Machine-learning estimates, not calculations

ML-DFT-HSE06 run on zircon-type hafnium silicate, nearest-neighbor Mo_Hf–Mo_Hf pair (remark: shallow levels aren't counted) finished: transition level above valence band (0/-1) = 4.88 eV
ML-DFT-HSE06 run on zinc-blende ZnTe, nearest-neighbor Cu_i–Zn_i pair (remark: shallow levels aren't counted) finished: transition level above valence band (+3/+1) = 0.88 eV
ML-estimated DFT-HSE06 run on o-hafnium oxide (Pca21), nearest-neighbor Lu_Hf–W_Hf pair (remark: shallow levels aren't counted) finished: transition level above valence band (0/-1) = 3.67 eV
estimated DFT-HSE06 run on diamond cubic Si (Fd-3m), interstitial Cr next to interstitial Ni (remark: shallow levels aren't counted) finished: transition level above valence band (+1/0) = 1.06 eV